Machine-learning estimates, not calculations

Hf(0001)–Ti-terminated PbTiO3(100) (tetragonal perovskite structure) interface; ML-predicted r2SCAN+rVV10 (remark: this method failed a lab check: a work of adhesion's change between two substrates); work of separation 3.11 J/m²